Machine-learning estimates for known or invented materials (not first-principles results):

When Mo2N in contact with 6H-SiC (000-1) is calculated with ML-r2SCAN with HSE06 band edges (remark: this method failed a lab check), the electron barrier is 1.35 eV.
When YPt3 in contact with H-terminated diamond (110) is calculated with ML-r2SCAN with HSE06 band edges (remark: this method failed a lab check), the electron barrier is 4.69 eV.
We ran ML-r2SCAN with HSE06 band edges on ScSb on AlN(0001) (remark: this method failed a lab check) and found that its electron barrier is 2.41 eV.
When RuO2 in contact with 4H-SiC (0001) is calculated with ML-r2SCAN with HSE06 band edges (remark: this method failed a lab check), the electron barrier is 1.82 eV.
We ran ML-r2SCAN with HSE06 band edges on Ti2Ga3 in contact with GaP (001) (remark: this method failed a lab check) and found that its electron barrier is 1.07 eV.
We ran ML-r2SCAN with HSE06 band edges on Nb4N5 on diamond(001) (remark: this method failed a lab check) and found that its electron barrier is 4.26 eV.
We ran ML-r2SCAN with HSE06 band edges on PdH in contact with GaAs (001) (remark: this method failed a lab check) and found that its electron barrier is 0.67 eV.
When Nb3In in contact with c-BN (001) is calculated with ML-r2SCAN with HSE06 band edges (remark: this method failed a lab check), the electron barrier is 3.42 eV.
When TiPdGe in contact with InAlAs2 (001) is calculated with ML-r2SCAN with HSE06 band edges (remark: this method failed a lab check), the electron barrier is 0.53 eV.
When RuB2 in contact with InGaAs2 (001) is calculated with ML-r2SCAN with HSE06 band edges (remark: this method failed a lab check), the electron barrier is -0.10 eV.
When Yb on ZnO(10-10) is calculated with ML-r2SCAN with HSE06 band edges (remark: this method failed a lab check), the electron barrier is -0.19 eV.
When Nb3Rh on ZnO(0001) is calculated with ML-r2SCAN with HSE06 band edges (remark: this method failed a lab check), the electron barrier is -0.66 eV.
We ran ML-r2SCAN with HSE06 band edges on Mo2S3 on 6H-SiC(000-1) (remark: this method failed a lab check) and found that its electron barrier is 1.44 eV.
When RhIn on GaN(000-1) is calculated with ML-r2SCAN with HSE06 band edges (remark: this method failed a lab check), the electron barrier is 2.00 eV.
We ran ML-r2SCAN with HSE06 band edges on PtAl2 in contact with GaAs (001) (remark: this method failed a lab check) and found that its electron barrier is 0.72 eV.
We ran ML-r2SCAN with HSE06 band edges on Nb3Rh in contact with GaSb (001) (remark: this method failed a lab check) and found that its electron barrier is 0.43 eV.
We ran ML-r2SCAN with HSE06 band edges on LaPt5 in contact with CdS (000-1) (remark: this method failed a lab check) and found that its electron barrier is 0.30 eV.
When IrTe2 in contact with diamond (001) is calculated with ML-r2SCAN with HSE06 band edges (remark: this method failed a lab check), the electron barrier is 4.19 eV.
When Zr3Cu4Si2 in contact with Si (110), with interfacial Cl is calculated with ML-r2SCAN with HSE06 band edges (remark: this method failed a lab check), the electron barrier is 0.27 eV.
We ran ML-r2SCAN with HSE06 band edges on YPt3 in contact with CdS (0001) (remark: this method failed a lab check) and found that its electron barrier is -0.12 eV.
We ran ML-r2SCAN with HSE06 band edges on PdGa5 in contact with Si (111) (remark: this method failed a lab check) and found that its electron barrier is 0.72 eV.
When HfPd3 in contact with ZnO (10-10) is calculated with ML-r2SCAN with HSE06 band edges (remark: this method failed a lab check), the electron barrier is -0.12 eV.
When RhSn2 in contact with N-terminated diamond (110) is calculated with ML-r2SCAN with HSE06 band edges (remark: this method failed a lab check), the electron barrier is 2.29 eV.
When RhAs in contact with AlGaN2 (10-10) is calculated with ML-r2SCAN with HSE06 band edges (remark: this method failed a lab check), the electron barrier is 1.99 eV.
When ZrSi2 on AlN(000-1) is calculated with ML-r2SCAN with HSE06 band edges (remark: this method failed a lab check), the electron barrier is 2.37 eV.
We ran ML-r2SCAN with HSE06 band edges on Ti3AlC2 on diamond(001) (remark: this method failed a lab check) and found that its electron barrier is 3.98 eV.
When InBi in contact with 6H-SiC (000-1) is calculated with ML-r2SCAN with HSE06 band edges (remark: this method failed a lab check), the electron barrier is 2.35 eV.
When Hf3Ge2 in contact with AlGaN2 (0001) is calculated with ML-r2SCAN with HSE06 band edges (remark: this method failed a lab check), the electron barrier is 0.89 eV.
We ran ML-r2SCAN with HSE06 band edges on CrB on diamond(001) (remark: this method failed a lab check) and found that its electron barrier is 4.27 eV.
When Tl on GaN(10-10) is calculated with ML-r2SCAN with HSE06 band edges (remark: this method failed a lab check), the electron barrier is 1.13 eV.
When BaSi in contact with GaN (000-1) is calculated with ML-r2SCAN with HSE06 band edges (remark: this method failed a lab check), the electron barrier is 1.29 eV.
We ran ML-r2SCAN with HSE06 band edges on PdSb2 on Ge(111) (remark: this method failed a lab check) and found that its electron barrier is 0.70 eV.